Estimates for ideal, clean interfaces

| Crystal | Theory | Remark | Work of separation [J/m²] |
|---|---|---|---|
| Ti3AlN(110) grown on cubic germanium telluride (100) | ML-estimated r2SCAN+rVV10 | this method failed a lab check: work of separation | 3.66 |
| Pm-3m TiRu(100) on P4/mmm SrNb4O6(001) | ML-estimated r2SCAN+rVV10 | - | 3.56 |
| tungsten disilicide (001) grown on AuSn4(010) | ML-estimated r2SCAN+rVV10 | - | 1.64 |
| PrCd(111) grown on SrTiN2(001) | ML-estimated r2SCAN+rVV10 | this method failed a lab check: work of separation | 1.24 |
| hafnium dihydride (101) grown on calcium cyanamide (01-12) | ML-estimated r2SCAN+rVV10 | this method failed a lab check: work of separation | 0.79 |
| NbRu(101) grown on Nb3Te(100) | ML-estimated r2SCAN+rVV10 | - | 3.91 |
| zinc germanium arsenide (110) grown on ErAuSn(110) | ML-estimated r2SCAN+rVV10 | - | 1.62 |
| ruthenium dioxide (110) grown on zirconium monotelluride (11-20) | ML-estimated r2SCAN+rVV10 | - | 3.71 |
| rhodium silicide (100) grown on zinc antimonate (100) | ML-estimated r2SCAN+rVV10 | this method failed a lab check: work of separation | 2.27 |
| chromium antimonide (0001) grown on zirconium trisulfide (001) | ML-estimated r2SCAN+rVV10 | this method failed a lab check: work of separation | 1.42 |
| lead(001)/anatase-structured titanium dioxide (001) | ML-estimated r2SCAN+rVV10 | this method failed a lab check: a work of adhesion's change between two substrates | 0.51 |
| silver cobalt oxide (10-10) grown on strontium cyanamide (01-12) | ML-estimated r2SCAN+rVV10 | - | 0.9 |
| zirconium disilicide (010) grown on copper aluminum ditelluride (001) | ML-estimated r2SCAN+rVV10 | this method failed a lab check: work of separation | 1.56 |
| Pm-3m FeNi3(110) on P42/mnm MgH2(100) | ML-estimated r2SCAN+rVV10 | this method failed a lab check: work of separation | 2.47 |
| Pbcn MgNb2O6(100) on R-3m Ba3V2O8(0001) | ML-estimated r2SCAN+rVV10 | - | 1.58 |
| ZrNi3(10-10) grown on bcc tungsten(111) | ML-estimated r2SCAN+rVV10 | - | 4.47 |
| SrMg(110) grown on Ti3AlC(110) | ML-estimated r2SCAN+rVV10 | - | 2.21 |
| hexagonal molybdenum disulfide (0001) grown on gallium phosphide (100) | ML-estimated r2SCAN+rVV10 | - | 0.3 |
| copper gallium telluride (110) grown on Si2CN4(100) | ML-estimated r2SCAN+rVV10 | - | 0.58 |
| gallium(010)/potassium chloride (110) | ML-estimated r2SCAN+rVV10 | this method failed a lab check: a work of adhesion's change between two substrates | 0.37 |
| BaAg2(011) grown on strontium zinc oxide (001) | ML-estimated r2SCAN+rVV10 | this method failed a lab check: work of separation | 1.41 |
| barium zincate (01-12) grown on titanium cobalt antimonide (110) | ML-estimated r2SCAN+rVV10 | - | 1.99 |
| R-3c Ni3C(10-14) on P42/mnm CoF2(100) | ML-estimated r2SCAN+rVV10 | this method failed a lab check: work of separation | 0.94 |
| strontium titanate (100) grown on silver copper sulfide (010) | ML-estimated r2SCAN+rVV10 | - | 0.48 |
| zinc gallate (100) grown on InGaAs2(001) [zincblende (100)] | ML-estimated r2SCAN+rVV10 | - | 1.54 |
| scandium digermanide (021) grown on gold(110) | ML-estimated r2SCAN+rVV10 | - | 2.35 |
| Y5Si3(0001) grown on molybdenum diselenide (0001) | ML-estimated r2SCAN+rVV10 | this method failed a lab check: work of separation | 1.14 |
| tungsten diphosphide (010) grown on zinc metavanadate (001) | ML-estimated r2SCAN+rVV10 | this method failed a lab check: work of separation | 0.74 |
| P4/mmm MnPd(101) on R-3m B6As(01-12) | ML-estimated r2SCAN+rVV10 | this method failed a lab check: work of separation | 2.71 |
| rhodium(100) grown on tetragonal zirconia(100) | ML-estimated r2SCAN+rVV10 | this method failed a lab check: work of separation | 1.78 |
| I41/amd Sn(101) on R-3m NiBr2(0001) | ML-estimated r2SCAN+rVV10 | this method failed a lab check: work of separation | 0.33 |
| R-3m Sb(0001) on Pm-3m MgPd(111) | ML-estimated r2SCAN+rVV10 | - | 1.92 |